In place of calculations or measurements, all entries below give a machine-learned model's estimate of what the named method would yield. Some random noise has been added.

For a system consisting of Os on Si(111) with Se on a host lattice site at the interface (remark: an idealized interface), the estimated r2SCAN best-site segregation energy (interface minus semiconductor interior) is about -2.0 eV.
If estimated r2SCAN is used for substitutional Bi sitting between the Ir film and the Si(001) surface (remark: an idealized interface), the resulting bulk-to-interface transfer energy (dopant energy at the best interface site minus that in the semiconductor) is about -1.6 eV.
Turning to the Fe_i defect located at the Si(111)/Hf5Ge3 boundary (remark: an idealized interface), the estimated r2SCAN segregation energy per dopant atom amounts to -3.1 eV.
With the estimated r2SCAN functional, the interfacial segregation energy for In substituting for Si where WGe2 meets Si(110) (remark: an idealized interface) works out to -1.17 eV.
With the estimated r2SCAN functional, the solute segregation energy (energy with the dopant at its preferred interface site less that with it in the semiconductor) for a substitutional Te atom at an interface site in the Zn/Si(110) stack (remark: an idealized interface) works out to -2.3 eV.
For substitutional Mg on the Ge site at the interface of Ge(001) with an overlayer of Sc (hcp) (remark: an idealized interface), the bulk-to-interface segregation energy expected from estimated r2SCAN is -1.1 eV.
Estimated r2SCAN puts the interfacial dopant segregation energy for one Ni atom in an interstitial position located at the Si(001)/Ti2In5 boundary (remark: an idealized interface) at -1.6 eV.
The estimated r2SCAN functional places the dopant segregation energy (positive if the dopant prefers the semiconductor interior to every interface site) for As substituting for Ge at an interface site in the Ta/Ge(001) stack (remark: an idealized interface) at about -1.32 eV.
Our estimated r2SCAN estimate of the segregation energy (energy change on moving the dopant from inside the semiconductor to its most stable interface site) for the La (fcc)/Si(001) heterointerface hosting interstitial Ru (remark: an idealized interface) is about -1.8 eV.
System: one As atom in place of a host Si atom at the Pt/Si(001) interface (remark: an idealized interface); functional: estimated r2SCAN; interfacial segregation energy (energy at the preferred interface site, taking the semiconductor interior as zero): -1.1 eV.
Entry for the C interstitial at the interface of LaIr2 on Ge(001) (remark: an idealized interface): estimated r2SCAN segregation energy (energy change on moving the dopant from inside the semiconductor to its most stable interface site) = -3.8 eV.
For a single Pd interstitial at the interface of Ga (α-gallium) on Si(111) (remark: an idealized interface), the estimated r2SCAN segregation energy per atom (most stable interface position minus a position inside the semiconductor) is about -1.3 eV.
Estimated best-site segregation energy (interface minus semiconductor interior) for an interstitial Cr atom sitting between the TiRh3 film and the SiGe(110) surface (remark: an idealized interface) (estimated r2SCAN): -1.31 eV.
The short answer is that the estimated r2SCAN best-site segregation energy for substitutional Se on the Si site where Re meets Si(110) (remark: an idealized interface) is -1.9 eV.
Modelling Ta2Si on Si(001) with substitutional B on the Si site at the interface (remark: an idealized interface) with estimated r2SCAN, one finds that the segregation energy is -1.07 eV.
Estimated segregation energy (final minus initial energy as the dopant leaves the semiconductor interior for the best interface site) for the Pt3Pb/Si(001) heterointerface hosting one B atom in place of a host Si atom (remark: an idealized interface) (estimated r2SCAN): -0.26 eV.
